Machine-learning estimates, not calculations

* zinc-blende InP (space group F-43m), Re substituting for In and substitutional Al on the In site side by side: surrogate HSE06 binding energy with pair and constituents neutral -0.03 eV
* rock-salt MgO, In_Mg substitution next to Li on the Mg site: estimated HSE06 binding energy of the complex formed via In_Mg(+1) + Li_Mg(-1) → In_Mg–Li_Mg(0) 0.46 eV
* HfZrO4 (space group Pc), Fe substituting for Hf next to Mn at a Zr site, an ordered alloy: ML-predicted HSE06 binding energy (positive if they attract) (Fermi level at the conduction band's bottom) -1.15 eV
* diamond cubic Si (space group Fd-3m), Se on Si's site next to interstitial H: surrogate HSE06 binding energy (positive if they attract) (Fermi level at the conduction band's bottom) 1.18 eV
* rhombohedral LaAlO3, Ca substituting for La next to substitutional Hf on the Al sublattice: ML-HSE06 binding energy in the neutral charge state 5.35 eV
* monoclinic ZrO2, complex of a S_O substitution and Y on the Zr site: ML-predicted HSE06 binding energy at E_F = the host's own trapped hole's level 1.12 eV
* α-quartz SiO2, Na on Si's site next to interstitial Cu: ML-estimated HSE06 binding energy (positive if they attract) (Na_Si(+1) + Cu_i(+1) → Na_Si–Cu_i(+2)) 1.95 eV
* bulk 2H-WS2, 1NN complex of the Ni interstitial with interstitial N: estimated HSE06 reaction energy gain for N_i(0) + Ni_i(+1) → N_i–Ni_i(+1) 0.65 eV
* wurtzite GaN, extra, interstitial C atom beside In in place of one Ga atom: ML-estimated HSE06 complex binding energy for total charge +1 0.02 eV
* quartz-type GeO2, As_O substitution paired with Nb on the Ge site: ML-HSE06 complex binding energy for total charge 0 1.54 eV
* InGaZnO4 (space group P2/m), first-neighbour pair formed by W on the In sublattice and substitutional P on the Ga site, an ordered alloy: ML-predicted HSE06 binding energy (positive if they attract) (P_Ga(+2) + W_In(+2) → P_Ga–W_In(+4)) -0.9 eV
* anatase TiO2, Be_i-Li_i pair: surrogate HSE06 binding energy (positive if they attract) (between neutral defects) -0.11 eV